Source of all values: a machine-learned model estimating the named method's output, not calculations or measurements. Some random noise has been added.

The surrogate HSE06 data give the defect-pair binding energy for an extra Nb atom between lattice sites adjacent to a single Cr atom replacing Ti in TiO2 (P42/mnm) (remark: all defects neutral) as 3.0 eV.
The surrogate HSE06 capture energy (drop in energy on adding one neutral interstitial to the neutral cluster) for the vacancy-centred Ge4V cluster in Si with the Mo interstitial attached is 2.6 eV.
Surrogate HSE06 predicts the stepwise interstitial binding energy for the defect in germanium made by adding Mo at an interstitial site to a vacancy with four Mg on neighbouring lattice sites (remark: all defects neutral) to be 2.40 eV.
The table lists the surrogate HSE06 overall binding energy for the Al2PV cluster in Ge (Fd-3m) (remark: all defects neutral) as about 2.5 eV.
Density functional theory with surrogate HSE06 puts the pair binding energy (energy of the isolated neutral defects minus that of the neutral pair) for one Co atom in an interstitial position paired with a single O atom replacing S at nearest-neighbour distance in bulk 2H-MoS2 at 0.48 eV.
System: one Mn atom in an interstitial position immediately neighbouring a single Mo interstitial in WSe2 (P63/mmc) (remark: all defects neutral); functional: surrogate HSE06; binding energy: 2.0 eV.
The surrogate HSE06 pair binding energy (energy of the isolated neutral defects minus that of the neutral pair) for In on the Si sublattice as a nearest neighbour of a vacant Ge site in SiGe, ordered as zinc blende (the real alloy is random) is about 1.89 eV.
According to surrogate r2SCAN, the energy of segregation (dopant at the optimal interface site minus dopant in the semiconductor) for B substituting for Si at the junction of In (body-centred tetragonal) and Si(110) (remark: an idealized interface) equals about -0.7 eV.
For the work of separation of the TiN(001)/TaN-ended ε-Fe2N-type Ta2N(11-21) stack with 7.8 Cl atoms per square nanometre between the layers (remark: this method has passed no lab check, and failed one on pairs that react), surrogate r2SCAN+rVV10 yields 0.5 J/m2.
With the surrogate r2SCAN functional, the relaxed separation work for the V(110)/Y2O3(110) (bixbyite structure) boundary decorated with 2/3 ML of H (remark: not checked against measurements) works out to 1.0 J/m2.
The surrogate r2SCAN data give the best-site segregation energy for an interface between EuSi2 and Ge(110) containing Sn occupying one Ge site (remark: an idealized interface) as about -0.3 eV.
Based on surrogate HSE06, the defect binding energy (pair and separate parts all uncharged, positive means bound) for rutile SnO2 with an extra Ru atom between lattice sites sitting right next to one Ca atom in place of a host Sn atom is estimated at 4.3 eV.
With the surrogate HSE06 functional, the defect-defect binding energy for the 1NN complex of Mn at a site normally held by Si with a substitutional Sn atom in silicon (remark: all defects neutral) works out to about 0.1 eV.
The short answer is that the surrogate HSE06 binding energy for the Ta_i defect in the first coordination shell of substitutional Cd on the B site in BAs (remark: all defects neutral) is about 1.59 eV.
The surrogate HSE06 result for the neutral binding energy (referenced to the two isolated neutral defects, positive if pairing is favoured) of Fe on the Si sublattice paired with the Zn_Si substitutional defect at nearest-neighbour distance in SiGe (F-43m) is about 0.6 eV.
According to surrogate HSE06, the total complex binding energy (summed formation energies of the neutral constituents minus that of the neutral cluster) for a complex of one vacancy and three Bi and one Te on adjoining lattice sites in Ge (Fd-3m) equals about 7.0 eV.
In surrogate r2SCAN, the dopant segregation energy associated with Mo on Si(001) with interstitial Li at the interface (remark: an idealized interface) is about -0.9 eV.
Note that the surrogate r2SCAN interfacial work of separation for In(101) deposited over a sheet density of 1.4e15 F atoms per cm² on rock salt-type ZrC(001) (remark: not checked against measurements) is 1.0 J/m2.
